# ML estimates (not simulated directly)

When bilayer InNbS<sub>4</sub> is calculated with ML-r²SCAN+rVV10 (remark: this method failed a lab check), the work of separation is 0.291 J/m².
We ran ML-r²SCAN on TaBiO<sub>4</sub> (No. 141) and found that its electronic permittivity by r2SCAN is 4.95.
We ran ML-r²SCAN+rVV10 on ScMgCl<sub>4</sub> (No. 10) and found that its bulk modulus is 23.5 GPa.
When non-crystalline Al<sub>0.55</sub>Zn<sub>0.45</sub>O<sub>1.28</sub> is calculated with ML-r²SCAN+rVV10 (remark: a learned potential made the glass), the Young's modulus is 117 GPa.
We ran ML-r²SCAN+rVV10 on amorphous As46Se32S22 (remark: a learned potential made the glass) and found that its density is 3.98 g/cm³.
When the orthorhombic LaGaO<sub>3</sub> (001)/ε-GaSe (0001) interface is calculated with ML-r²SCAN+rVV10 with HSE06 band edges, the valence offset (film less substrate) is -1.75 eV.
We ran ML-r²SCAN on the (102) surface of CoLaAsN (No. 129) and found that its work function is 3.33 eV.
When a-Co<sub>0.43</sub>Y<sub>0.38</sub>Fe<sub>0.19</sub> is calculated with ML-r²SCAN (remark: a learned potential made the glass), the density is 6.16 g/cm³.
We ran ML-r²SCAN+rVV10 on Ir<sub>2</sub>CrO<sub>7</sub> (No. 4) and found that its energy of formation is -1.23 eV per atom.
We ran ML-r²SCAN on a neutral Pd vacancy in Sc5Pd2Sn (I4/mcm) (Pd-rich) and found that its defect formation energy is 2.67 eV.
When Co with Pt in solid solution (400 K) is calculated with ML-r²SCAN, the free energy of segregation to grain boundaries is -0.32 eV.
We ran ML-r²SCAN on MgNb3Ag2GeO9 (Pbam) and found that its mean linear thermal expansion at 300 K is 7.0 ppm/K.